Estimated by a model fitted to DFT

We ran ML-estimated hybrid DFT (HSE06) on Cl on O's site next to Sr on Ga's site in β-Ga2O3 [C2/m] and found that its E_bind for neutral pair from neutral constituents (energy released on pairing) is 3.83 eV.

When a complex of interstitial Ni and interstitial Ni in theta-Al2O3 is calculated with estimated hybrid DFT (HSE06), the E_bind for Fermi level at the conduction band minimum (energy released on pairing) is 0.53 eV.

When a complex of interstitial K and a substitutional Sc impurity at the Hf site in orthorhombic hafnium oxide HfO2 [Pca21, No. 29] is calculated with estimated hybrid DFT (HSE06), the E_bind for (Sc_Hf-K_i)[0] from Sc_Hf[-] + K_i[+] (energy released on pairing) is 0.49 eV.

When a complex of interstitial O and a substitutional Cr impurity at the Si site in 4H-SiC is calculated with ML-predicted hybrid DFT (HSE06), the E_bind for (Cr_Si-O_i)[+] from Cr_Si[+] + O_i[0] (energy released on pairing) is 1.02 eV.

We ran estimated hybrid DFT (HSE06) on a complex of interstitial Be and a substitutional Sn impurity at the Ga site in wurtzite GaN and found that its E_bind for (Sn_Ga-Be_i)[3+] from Sn_Ga[+] + Be_i[2+] (energy released on pairing) is -1.06 eV.

We ran surrogate hybrid DFT (HSE06) on a complex of a missing Zr atom and a substitutional Mn impurity at the Zr site in baddeleyite (ZrO2) (remark: shallow levels aren't counted) and found that its (+/0) CTL above the VBM is 1 eV.

We ran estimated hybrid DFT (HSE06) on a complex of substitutional Si and substitutional Pd in Ge-I (remark: shallow levels aren't counted) and found that its (-/2-) CTL above the VBM is 0.73 eV.

When Ti on Si's site next to a vacancy of Si in diamond cubic Si [Fd-3m] is calculated with estimated hybrid DFT (HSE06), the E_bind for neutral pair from neutral constituents (energy released on pairing) is 1.21 eV.

We ran ML-hybrid DFT (HSE06) on S migration by the vacancy mechanism in CdTe [F-43m] (zinc-blende, on Te's site, paired with a vacancy of Te, charge -2) and found that its migration barrier is 1.92 eV.

We ran ML-hybrid DFT (HSE06) on a complex of interstitial vanadium and interstitial Na in diamond (C) and found that its E_bind for (Na_i-vanadium_i)[+] from Na_i[+] + vanadium_i[0] (energy released on pairing) is 1.16 eV.

When Ti on Al's site next to interstitial Be in wurtzite AlN [P63mc] is calculated with ML-predicted hybrid DFT (HSE06) (remark: shallow levels aren't counted), the (3+/2+) CTL above the VBM is 2.03 eV.

We ran ML-estimated hybrid DFT (HSE06) on a complex of a substitutional Nb impurity at the B site and a substitutional C impurity at the B site in cubic BN [F-43m, No. 216] and found that its E_bind for (C_B-Nb_B)[2-] from C_B[-] + Nb_B[-] (energy released on pairing) is 1.81 eV.

We ran estimated hybrid DFT (HSE06) on a complex of a substitutional Li impurity at the In site and a substitutional Al impurity at the In site in CuAu-I ordered GaInAs2 [P-4m2, No. 115] (chemically ordered alloy) and found that its E_bind for Fermi level at the conduction band minimum (energy released on pairing) is -0.06 eV.